* Sr3InAlO6 (R-3c): ML-r2SCAN meta-GGA ion-clamped dielectric constant 3.64